an amorphous B0.9Ga0.1O0.91N0.39/GaN gate stack was studied in ML-r²SCAN with hybrid band edges (remark: a learned potential made the glass; this method failed a lab check), where its electron barrier equals 3.9 eV.
an amorphous Bi0.6Ba0.4O1.11N0.12/Si gate stack was studied in ML-r²SCAN with hybrid band edges (remark: a learned potential made the glass; this method failed a lab check), where its electron barrier equals 0.4 eV.
Within ML-r²SCAN with hybrid band edges, an amorphous Dy0.9Be0.1O1.45/GaN gate stack (remark: a learned potential made the glass; this method failed a lab check; 4f levels left out) is found to have an electron barrier of 1.4 eV.
Within ML-r²SCAN with hybrid band edges, an amorphous Ta0.6Ga0.4O2.1/Si gate stack (remark: a learned potential made the glass; this method failed a lab check) is found to have an electron barrier of 0.8 eV.